1. VNICl$_{3}$ (space group P$\bar{1}$): ML-r2SCAN+U+rVV10 shifted to the HSE06 gap estimated absorption onset relative to the band gap 0.093 eV
2. KAg(VO$_{3}$)$_{2}$ (space group P2$_{1}$/c): ML-r2SCAN shifted to the HSE06 gap estimated absorption onset relative to the band gap 0.042 eV
3. MoC2N4H2 (space group Pnnm): ML-r2SCAN shifted to the HSE06 gap estimated absorption onset relative to the band gap 0.245 eV
4. Cs2AgGa3F12 (space group R-3m): ML-r2SCAN shifted to the HSE06 gap estimated absorption onset relative to the band gap 1.430 eV
5. Sr-celsian (SrAl$_{2}$Si$_{2}$O$_{8}$) (space group C2/c): ML-r2SCAN shifted to the HSE06 gap estimated absorption onset relative to the band gap 0.943 eV
6. CsRb$_{12}$Na$_{7}$Sb$_{12}$Te$_{4}$ (space group C2/m): ML-r2SCAN+rVV10 shifted to the HSE06 gap estimated absorption onset relative to the band gap 0.208 eV
7. SrLiHPbO3 (space group P1): ML-r2SCAN+rVV10 shifted to the HSE06 gap estimated absorption onset relative to the band gap 0.252 eV
8. LuSbO4 (space group I41/a): ML-r2SCAN shifted to the HSE06 gap estimated absorption onset relative to the band gap 0.047 eV
9. MgCdSe2 (space group Pna21): ML-r2SCAN shifted to the HSE06 gap estimated absorption onset relative to the band gap 0.054 eV
10. H$_{8}$C$_{8}$S$_{2}$O (space group P2$_{1}$): ML-r2SCAN+rVV10 shifted to the HSE06 gap estimated absorption onset relative to the band gap 0.059 eV
11. CsIn5S8 (space group Cm): ML-r2SCAN shifted to the HSE06 gap estimated absorption onset relative to the band gap 0.340 eV
12. C$_{13}$H$_{32}$Cl$_{2}$N$_{2}$O$_{2}$ (space group P1): ML-r2SCAN+rVV10 shifted to the HSE06 gap estimated absorption onset relative to the band gap 0.164 eV
13. Mn2Fe3O6H (space group P2/c): ML-r2SCAN+U+rVV10 shifted to the HSE06 gap estimated absorption onset relative to the band gap 0.159 eV
14. KBi(AsO$_{3}$)Cl$_{3}$ (space group P2$_{1}$/c): ML-r2SCAN shifted to the HSE06 gap with spin–orbit coupling estimated absorption onset relative to the band gap 0.056 eV
15. Ca$_{3}$O$_{2}$(AsO$_{4}$) (space group Cmc2$_{1}$): ML-r2SCAN shifted to the HSE06 gap estimated absorption onset relative to the band gap 0.052 eV
16. C14H10N2O4PbMo4 (space group P-1): ML-r2SCAN+rVV10 shifted to the HSE06 gap estimated absorption onset relative to the band gap 0.082 eV
17. KLi5S3 (space group P63): ML-r2SCAN shifted to the HSE06 gap estimated absorption onset relative to the band gap 0.289 eV
18. BaCuO$_{2}$(O$_{2}$) (space group P$\bar{1}$): ML-r2SCAN shifted to the HSE06 gap estimated absorption onset relative to the band gap 0.099 eV
19. AgSbP$_{2}$S$_{6}$ (space group P$\bar{1}$): ML-r2SCAN+rVV10 shifted to the HSE06 gap estimated absorption onset relative to the band gap 0.318 eV
20. LiPbTiO$_{4}$ (space group C2/c): ML-r2SCAN+U shifted to the HSE06 gap estimated absorption onset relative to the band gap 0.418 eV
21. Gd$_{3}$AsS$_{5}$Cl$_{2}$ (space group Cc): ML-r2SCAN shifted to the HSE06 gap estimated absorption onset relative to the band gap 0.126 eV
22. Tm$_{2}$O$_{2}$(CO$_{3}$) (space group Cmcm): ML-r2SCAN shifted to the HSE06 gap (remark: 4f levels left out) estimated absorption onset relative to the band gap 0.426 eV
23. Dy2V2O7 (space group Fd-3m): ML-r2SCAN+U shifted to the HSE06 gap (remark: 4f levels left out) estimated absorption onset relative to the band gap 0.419 eV
24. RbLu$_{7}$Zn$_{6}$O$_{17}$ (space group P$\bar{1}$): ML-r2SCAN shifted to the HSE06 gap estimated absorption onset relative to the band gap 0.136 eV